Please note that all values here are machine-learned estimates of the indicated method's results, not actual calculations or measurements. Some random noise has been added.

For the energy of segregation (dopant at the optimal interface site minus dopant in the semiconductor) of one S atom in place of a host Si atom at the interface that Si(100) forms with Nb<sub>3</sub>Rh (remark: an idealized interface), ML-r²SCAN yields about -2.0 eV.
In the case of Mg$_{\mathrm{Si}}$-Y$_{\mathrm{Si}}$ in zircon-type hafnium orthosilicate, the binding energy (positive if they attract) (between neutral defects) from ML-HSE06 is about 0.5 eV.
The entry for Au(001) on W<sub>2</sub>C(101) (ζ-Fe2N type) with a sheet density of 1.1e15 Al atoms per cm² where the two meet (remark: this method has passed no lab check, and failed one on pairs that react) records the ML-r2SCAN+rVV10 work of separation as 3.3 J m-2.
ML-r²SCAN segregation energy (minimum dopant energy over interface sites minus its energy within the semiconductor) for a single Zr interstitial at the junction of Ti and SiGe(100) (remark: an idealized interface): -3.3 eV.
Density functional theory with ML-r2SCAN+rVV10 puts the film-substrate work of separation (including relaxation, with the impurity remaining on the surface where it is more stable) for YSi(010) (CrB type) covered first with 0.88 ML of C and then with Sr(001) (remark: this method has passed no lab check, and failed one on pairs that react) at 1.1 J m-2.
